Machine-learning estimates for real and hypothetical materials (not simulated directly):

We ran ML-HSE06 on CsY(NH2)4 (C2/c) and found that its predicted band gap is 4.12 eV.
We ran ML-HSE06 on PuS2I2 (No. 12) and found that its predicted band gap is 1.31 eV.
We ran ML-HSE06 on Ba2SrWO6 (No. 148) and found that its predicted band gap is 4.43 eV.
When Sb4P2O9 (No. 55) is calculated with ML-HSE06, the predicted band gap is 4.05 eV.
When AlSbSe3 (No. 12) is calculated with ML-HSE06, the predicted band gap is 1.59 eV.
We ran an ML model of an optimally tuned hybrid with spin-orbit coupling on Ba3Ag4As3Pd2F25 (No. 14) and found that its predicted band gap is 4.73 eV.
When SrWO4 (No. 13) is calculated with ML-DD-r2SCANH with spin-orbit coupling, the predicted band gap is 6.38 eV.
We ran ML-HSE06 on wurtzite-stannite Ag2HgSnS4 and found that its predicted band gap is 1.00 eV.
We ran ML-evGW0 on Mg3Ag12Sn3Sb2Se9S9 (Cm) and found that its predicted band gap is 1.25 eV.
We ran ML-HSE06 on ScSi4C4N (No. 36) and found that its predicted band gap is 2.57 eV.
We ran ML-HSE06 on Rb2Li2HfSe4 (No. 21) and found that its predicted band gap is 3.49 eV.
When Cs2KUS4 (No. 10) is calculated with ML-HSE06, the predicted band gap is 2.31 eV.
We ran ML-HSE06 on Ag4InO6 (C2) and found that its predicted band gap is 0.65 eV.
When K2NaSb (No. 167) is calculated with ML-HSE06, the predicted band gap is 1.16 eV.
We ran ML-HSE06 on MgCr6P4 (No. 187) and found that its predicted band gap is 0.00 eV.
We ran ML-HSE06 on CaCd5Ga2Te9 (No. 2) and found that its predicted band gap is 1.84 eV.
When Ca2HfSiO6 (No. 14) is calculated with ML-HSE06, the predicted band gap is 6.53 eV.
We ran ML-HSE06 on Cs2ZrSn3O9 (P63/m) and found that its predicted band gap is 4.46 eV.
When Na4Mn3CdO4F8 (No. 4) is calculated with ML-HSE06, the predicted band gap is 2.86 eV.
When CaCe2W2O8 (No. 25) is calculated with ML-HSE06, the predicted band gap is 1.42 eV.
When YPt3Ge (No. 99) is calculated with ML-HSE06, the predicted band gap is 0.00 eV.
When MgZn2Cd9Br24 (No. 157) is calculated with ML-evGW0, the predicted band gap is 4.90 eV.
We ran ML-HSE06 on GdPdSbO6 (No. 149) and found that its predicted band gap is 3.58 eV.
When MgInSi2Po5 (No. 83) is calculated with ML-HSE06, the predicted band gap is 0.65 eV.